MnRh2SO3 in P-1, at 300 K | ML-DFT-r2SCAN | lattice component of thermal diffusivity: 2.88 mm²/s
La2O3 in P-3m1, at 300 K | ML-DFT-r2SCAN | lattice component of thermal diffusivity: 1.91 mm²/s
trigonal RbSiClO6 in P312, #149, temperature: 300 K | ML-DFT-r2SCAN | lattice component of thermal diffusivity: 3.07 mm²/s
monoclinic Ti4Pd3CaO12 in Cc, #9, temperature: 300 K | ML-DFT-r2SCAN | lattice component of thermal diffusivity: 1.29 mm²/s
NaAuO2 in Pmmm, at 300 K | ML-DFT-r2SCAN | lattice component of thermal diffusivity: 6.0 mm²/s
rhombohedral NiCaO2 in R-3m, #166, temperature: 300 K | ML-DFT-r2SCAN | lattice component of thermal diffusivity: 4.6 mm²/s
orthorhombic CeMgCuS4 in Imma, #74, temperature: 300 K | ML-DFT-r2SCAN | lattice component of thermal diffusivity: 2.22 mm²/s
orthorhombic Co2Ti2ScSb3 in Pmn21, #31, temperature: 300 K | ML-r2SCAN+rVV10 | lattice component of thermal diffusivity: 3.67 mm²/s
Ca3Ga2N4 in Pnna, at 300 K | ML-DFT-r2SCAN | lattice component of thermal diffusivity: 1.38 mm²/s
hexagonal SnGa2O4 in P63mc, #186, temperature: 300 K | ML-DFT-r2SCAN | lattice component of thermal diffusivity: 1.33 mm²/s
monoclinic CaSrSi10P10 in C2/c, #15, temperature: 300 K | ML-DFT-r2SCAN | lattice component of thermal diffusivity: 1.95 mm²/s
tetragonal digallium trisulfide in I41md, #109, temperature: 300 K | ML-r2SCAN+rVV10 | lattice component of thermal diffusivity: 3.57 mm²/s